Surrogate-model predictions

Formula	Theory	Remark	Work of separation W_sep [J m⁻²]
cubic FeNi3(111)/cubic GeTe(111) junction	estimated r²SCAN+rVV10	this method failed a lab check: work of separation	1.6
hexagonal InN(0001)B/cubic RbI(100) junction	estimated r²SCAN+rVV10	-	0.6
rhombohedral AgScO2(0001)/tetragonal ScPO4(110) junction	estimated r²SCAN+rVV10	-	0.6
rhombohedral BaSiF6(10-10)/tetragonal BaS3(001) junction	estimated r²SCAN+rVV10	-	0.4
cubic Co2FeGa(100)/cubic BaSnO3(100) junction	estimated r²SCAN+rVV10	this method failed a lab check: work of separation	2.7
TiN(001)/Al-terminated LiAlO2(101) stack	estimated r²SCAN+rVV10	this method failed a lab check: a work of adhesion's change between two substrates	1.2
rhombohedral Sr3V2O8(0001)/hexagonal BeO(0001)A junction	estimated r²SCAN+rVV10	-	2.2
tetragonal Ba2PbO4(110)/hexagonal Li3N(10-10) junction	estimated r²SCAN+rVV10	-	1.3
hexagonal Mg(10-10)/rhombohedral NaHF2(01-12) junction	estimated r²SCAN+rVV10	this method failed a lab check: work of separation	0.4
cubic ZrRh3(100)/rhombohedral LaCuO3(01-12) junction	estimated r²SCAN+rVV10	-	6.2
Fm-3m TaC(100) on Pm-3m ThTe(110)	estimated r²SCAN+rVV10	-	1.7
orthorhombic PtSi(101)/tetragonal IrO2(100) junction	estimated r²SCAN+rVV10	-	2.6